Output of a DFT surrogate (not calculations)

ML-DFT (r2SCAN) predicts that Na10Mg3Ge3O14 [Amm2] (for T = 300 K) has a lattice thermal conductivity without isotope scattering of 2.55 W/m-K.

ML-DFT (r2SCAN) predicts that Al2SnO5 [P-1] (for T = 300 K) has a lattice thermal conductivity without isotope scattering of 11.4 W/m-K.

ML-r2SCAN+rVV10 gives Si2S5 [Cmcm] a direction-averaged phonon thermal conductivity of the isotopically pure crystal at 300 K from the Boltzmann transport equation with r2SCAN of 5.8 W/m-K.

ML-DFT (r2SCAN) gives FrNa2NbS4 [P21/c] (at 300 K) a lattice thermal conductivity without isotope scattering of 0.40 W/m-K.

ML-r2SCAN+rVV10 predicts that CaIn2As2 [Pmc21] (temperature: 300) has a direction-averaged phonon thermal conductivity of the isotopically pure crystal at 300 K from the Boltzmann transport equation with r2SCAN of 2.37 W/m-K.

ML-r2SCAN+rVV10 gives Ti3Sn6BiIrSe13 [P21] (temperature: 300) a direction-averaged phonon thermal conductivity of the isotopically pure crystal at 300 K from the Boltzmann transport equation with r2SCAN of 0.68 W/m-K.

ML-r2SCAN+rVV10 gives Ba3Se2S [Cc] (for T = 300 K) a lattice thermal conductivity without isotope scattering of 2.61 W/m-K.

ML-DFT (r2SCAN) predicts that Cu4ZnFeGe2S8 [Amm2] (for T = 300 K) has a lattice thermal conductivity without isotope scattering of 9.2 W/m-K.

ML-r2SCAN+U gives Co4CuAg3Pd4Cl18F6 [P21/c] (at 300 K) a lattice thermal conductivity without isotope scattering of 0.78 W/m-K.

ML-r2SCAN+rVV10 gives LiZn2ScS4 [P-3m1] (for T = 300 K) a lattice thermal conductivity without isotope scattering of 5.8 W/m-K.

ML-r2SCAN+rVV10 predicts that LiInS2 [I-42d] (for T = 300 K) has a lattice thermal conductivity without isotope scattering of 9.1 W/m-K.

ML-DFT (r2SCAN) predicts that BaSrCeTiO6 [P-1] has a direction-averaged phonon thermal conductivity of the isotopically pure crystal at 300 K from the Boltzmann transport equation with r2SCAN of 1.69 W/m-K.

ML-DFT (r2SCAN) predicts that K2HgGeSe4 [I-42m] has a direction-averaged phonon thermal conductivity of the isotopically pure crystal at 300 K from the Boltzmann transport equation with r2SCAN of 0.81 W/m-K.

ML-DFT (r2SCAN) gives Mg2AlN2Br [C2/c] (at 300 K) a lattice thermal conductivity without isotope scattering of 6.4 W/m-K.

ML-DFT (r2SCAN) predicts that CuCd2GaSe4 [I-42m] (for T = 300 K) has a lattice thermal conductivity without isotope scattering of 3.9 W/m-K.

ML-DFT (r2SCAN) gives Cs2Tl2PtO6 [C2/m] (temperature: 300) a direction-averaged phonon thermal conductivity of the isotopically pure crystal at 300 K from the Boltzmann transport equation with r2SCAN of 3.23 W/m-K.